monoclinic Ni3CuP8(001) surface (C2/m) by ML-DFT-r2SCAN => E_surf 0.93 J/m^2
PdTi/a-Al2O3, interfacial oxygen 4.5 nm⁻² by ML-DFT-r2SCAN (remark: a learned potential made the glass) => ideal work of separation with unrelaxed surfaces 2.95 J/m^2
Hf0.87Y0.07Mg0.06O1.9 glass by ML-r2SCAN with HSE06's shift (remark: a learned potential made the glass; this method failed a lab check) => estimated optical band gap E_g from the Tauc plot 5.51 eV
junction between GaAs0.6875P0.3125 and ZnSe on Zn0.6875Cd0.3125S(001) by ML-HSE06 + spin-orbit coupling (remark: this method failed a lab check) => barrier height for holes going from the first layer to the second layer 0.75 eV
orthorhombic Y3LuO6 (Cmc21), Zr replacing Lu (Zr_Lu) by ML-r2SCAN with HSE06 band edges (remark: further charges may be stable) => transition level ε(0/-) measured from the VBM 5.04 eV
monoclinic Zn2AlSbN4 (Pc) by ML-DFT-HSE06 => ε_∞ 5.27
silicon tantalum aluminum oxynitride glass (Ta/(Si+Ta+Al) = 0.4, Al/(Si+Ta+Al) = 0.08, N/(N+O) = 0.17) by an ML model of a learned potential => mass density (ρ) 4.47 g/cm3
hexagonal Mg13Sc7Al13Hg4 (P-6m2) by ML-DFT-r2SCAN => plasma frequency 2.82 eV
trigonal Zn2MgAg3 (P-3m1) by ML-DFT-r2SCAN => incompressibility 93 GPa
hexagonal Al5Ga3(11-20) surface (P63/mcm) by ML-DFT-r2SCAN => work function Φ 4.21 eV
tetragonal AgGaS2 (I-42d) by ML-DFT-r2SCAN => average linear thermal expansivity at T = 300 K 7.0 ppm/°C
tetragonal Pb4ZrHf3O12 (I4mm) by ML-DFT-r2SCAN (remark: without LO-TO splitting) => maximum zone-center phonon frequency (no LO-TO splitting) 797 cm⁻¹
monoclinic Hg4Se3(10-1) surface (P21/c), from the bulk band edges by ML-DFT-HSE06 => ionisation energy 5.63 eV
ZrB12/Ge(001) by ML-DFT-r2SCAN => interface energy per unit area 1.51 J/m^2
amorphous SiO2/HfO2 with an oxide layer of 50% Mo and 50% Mg by ML-DFT-r2SCAN (remark: a learned potential made the glass; this method failed a lab check; the HfO2 is largely crystalline) => V_th shift -0.240 V
orthorhombic Si2GeTe3S3 (Pnnm) by ML-r2SCAN and r2SCAN+rVV10 => static dielectric constant ε_0 7.6